Surrogate-model predictions for known or invented materials (not calculations)

formula  space group  system  method  mean of the two principal surface stresses (tension positive) [N/m]
(001)-oriented Sr2Bi surface  I4/mmm  -  ML-r2SCAN+rVV10  0.79
(010)-oriented Ra9Mg4Zn2Ag6Sb12 surface  P-1  -  ML-r2SCAN+rVV10  0.22
(211)-oriented CoPdOSe surface  P4/nmm  -  ML-r2SCAN  0.52
(151)-oriented HoCoAl2 surface  Cmcm  -  ML-r2SCAN  1.15
(112)-oriented CaCoF4 surface  I4/mcm  -  ML-r2SCAN+U  0.98
Li4IrO4  P-1  (101) surface  ML-r2SCAN+U  0.47
(0001)-oriented ordered ZnTe0.25Se0.75 surface  R3m  -  ML-r2SCAN+rVV10  0.25
(01-13)-oriented BaMg2As2 surface  P-3m1  -  ML-r2SCAN+rVV10  0.35